monolayer α-In2Se3 (octahedral In down) on Cu(111) by ML-r²SCAN+rVV10 with HSE06 band edges (remark: this method failed a lab check) -> Schottky barrier height for electrons -0.49 eV
Cr5 Fr1 S8 (No. 12) by ML-G0W0 with spin-orbit coupling -> estimated band gap 1.86 eV
B3 Ta5 (No. 10) by ML-r²SCAN -> shear modulus μ 180 GPa
ScSi–diamond(001) interface by ML-r²SCAN with HSE06 band edges (remark: this method failed a lab check) -> Schottky barrier height for electrons 4.02 eV
cubic NaBr(100)/cubic GeTe(111) stack by ML-r²SCAN+rVV10 with HSE06 band edges -> valence band offset E_v(film) − E_v(substrate) -2.87 eV
LaMg2Au4In (R-3m) by ML-r²SCAN -> shear modulus μ 25.3 GPa
Ge1 Mg1 Sb2 (No. 122), Sb-site O by ML-r²SCAN with HSE06 band edges (remark: further charges may be stable) -> (+/0) level relative to the valence band maximum 0.09 eV
Ca3 O6 Rh1 Sc1 (No. 1), neutral Sc vacancy defect, at the Sc-rich extreme by ML-r²SCAN -> E_f 9.61 eV